Surrogate-model predictions

crystal & theory & separation work [J m-2] \\
\hline
P-3m1 Nd2O3(0001) on Pnma YCuS2(001) & surrogate r²SCAN+rVV10 & 0.67 \\